| formula | space group | method | electron polaron binding energy [meV] |
|---|---|---|---|
| Rb2CaZnSb2Au2 | Cmc21 | ML-r²SCAN+rVV10 and r²SCAN | 11 |